compound & space group & system & functional & remark & result \\
\hline
CoOF & Pbam & (041) surface & ML-RPBE & - & energy of hydrogen adsorption with the revised Perdew–Burke–Ernzerhof (RPBE) functional -1.20 eV \\
P4/mmm BaNb$_7$O$_9$(001)/Fm$\bar{3}$m ThP(100) interface & - & - & ML-r²SCAN+rVV10 & this method failed a lab check & W$_{sep}$ 1.46 J m⁻² \\
Sn$_5$Se$_{11}$TcSbO$_{48}$ & Cm, no. 8 & - & ML-HSE & - & estimated band gap 2.43 eV \\
Pm$\bar{3}$m YPd$_3$(110)/P2$_1$/c La$_2$Si$_2$O$_7$(001) interface & - & - & ML-r²SCAN+rVV10 & this method failed a lab check & W$_{sep}$ 1.53 J m⁻² \\
ScAlCO & R-3m & (01-12) surface & an ML model of the study of adsorption in HSE06 (starting from r²SCAN's structures) & - & H$_2$O adsorption energy (HSE06) -0.75 eV \\
Tb/ZnTe(001) interface & - & - & ML-r²SCAN & - & areal energy density of the interface -2.08 J m⁻² \\
Ti5Be4Ge2Mo3Ir6 & Pc & - & ML-r²SCAN & - & elastic shear modulus 123 GPa \\
amorphous Ge32Si18Se50 & - & - & ML-HSE & a learned potential made the glass & estimated E$_g$ excluding tail states 1.99 eV \\